All results below come from a machine-learned surrogate that estimates what the named method would give; none is a calculation or measurement. Some random noise has been added.

Within ML-predicted HSE06, the neutral-pair binding energy for vanadium at an interstitial site next to one Co atom in place of a host Ge atom in Ge comes to 2.3 eV.
For interstitial Ag in the interfacial region of PtIn2 (relaxed from COD 9009697)/Ge(001) (remark: an idealized interface), the segregation energy (energy change on moving the dopant from inside the semiconductor to its most stable interface site) expected from ML-predicted r2SCAN is about -1.84 eV.
The short answer is that the ML-predicted HSE06 pair binding strength (energy by which the neutral pair lies below its separate neutral constituents) for vanadium substituting for Ga next to Bi on the Ga sublattice in Ga2O3 (C2/m) is 1.5 eV.
If ML-predicted HSE06 is used for BAs (F-43m) containing Bi at a site normally held by B and interstitial Zn as nearest neighbours (remark: all defects neutral), the resulting binding energy is -0.1 eV.
The ML-predicted r2SCAN+rVV10 value of the work of separation (relaxed, with the impurity staying on whichever surface gives the lower energy) for a layer of Ir(111) on a substrate of O-ended PtCoO2(0001) (delafossite structure) with 1.3e15 N atoms per square centimetre sandwiched between them (remark: this method has passed no lab check, and failed one on pairs that react) is 0.49 J/m².
